ML-r2SCAN gives Sr3La4Zn2RuO7 in P1 a bulk modulus of 84 GPa.